Machine-learning estimates for real and hypothetical materials (not first-principles results):

formula  symmetry  case  theory  remark  result
trigonal Al2Bi2K2O7  No. 164  -  ML-r2SCAN  -  modulus of elasticity in shear 24 GPa
monoclinic Nb2SiO7  No. 15  -  ML-r2SCAN+rVV10  -  modulus of elasticity in shear 75 GPa
Zr2Ni2Bi  P4/mbm  (210) surface  ML-RPBE  -  DFT-RPBE adsorption energy E_ads of H -0.7 eV
trigonal TiMgRb3Br9  No. 162  -  ML-r2SCANh  -  estimated bandgap 2.6 eV
rhombohedral TbB  No. 166  -  ML-r2SCAN  -  modulus of elasticity in shear 40 GPa
Y4InN5  C2/m  -  ML-r2SCAN  -  estimated bandgap 1.2 eV
Pt2SnS6  C2/m  interstitial H  ML-r2SCAN+rVV10 with HSE06 band edges  further charges may be stable  acceptor level (0/−) above Ev 1.7 eV
AgBiOS  P4/nmm  -  ML-r2SCAN  -  effective mass of a hole (m*h) 0.8 m0
β-(AlxGa1−x)2O3 (x = 0.625)/β-Al0.25In0.5Ga1.25O3 heterostructure, pseudomorphic on β-Sc2O3(−201)  -  -  an ML model of a dielectric-dependent hybrid with spin–orbit coupling  this method failed a lab check  band offset VBM(first layer) − VBM(second layer) -0.6 eV
ThNiSn(110) grown on Ta2O5(100)  -  -  ML-r2SCAN+rVV10  this method failed a lab check  work of separation per unit area 1.5 J m⁻²
orthorhombic perovskite-structured LaInO3(010)/Mg(0001) interface  -  -  ML-r2SCAN+rVV10  this method failed a lab check  interface separation energy 2.7 J m⁻²
tetragonal SnAlPd  No. 109  neutral missing Sn atom, Sn-rich growth conditions  ML-r2SCAN  -  energy of formation 1.2 eV
amorphous 76ZnO–20HfO2–4SnO2 (mol%)  -  -  ML-r2SCAN+rVV10  a learned potential made the glass  ΔEf -2.1 eV atom⁻¹
a-Ge18As35Te30S17  -  -  ML-r2SCAN+rVV10  a learned potential made the glass  Young's modulus of elasticity 22 GPa
rhombohedral Hf3Si2Te2  No. 166  (0001) slab  ML-r2SCAN+D4  -  WF 5.0 eV
MgGeTe2  R-3m  interstitial H, in the growth that favours it most  ML-r2SCAN+rVV10 with HSE06 band edges  further charges may be stable  defect formation enthalpy with the Fermi energy at midgap 1.6 eV
orthorhombic CuScSrTe3  No. 63  -  ML-r2SCAN+rVV10  -  modulus of elasticity in shear 22 GPa
amorphous 67.5ZrO2–32.5P2O5 (mol%)  -  -  ML-r2SCAN+rVV10  a learned potential made the glass  mass density 3.8 g cm⁻³
monoclinic Ga3CuTi3  No. 12  (11-1) slab  ML-r2SCAN  -  WF 4.1 eV
monoclinic Au2Mg2Sb3  No. 12  -  ML-r2SCAN  -  unscreened plasma frequency 4.2 eV
Ta2Si/ZnTe(001) interface  -  -  ML-r2SCAN  -  interface energy per unit area 1.5 J m⁻²
Zn3Mo2O9(001) grown on Sr2SnS4(010)  -  -  ML-r2SCAN+rVV10  this method failed a lab check  work of separation per unit area 0.9 J m⁻²
orthorhombic CuCsSe4  No. 19  substitutional Mn on the Se site, growth conditions most conducive to defect formation  ML-r2SCAN+rVV10 with HSE06 band edges  further charges may be stable  defect formation enthalpy with the Fermi energy at midgap 1.7 eV
amorphous 77.3ZnO–22.7In2O3 (mol%)  -  -  ML-r2SCAN+rVV10  a learned potential made the glass  Young's modulus of elasticity 98 GPa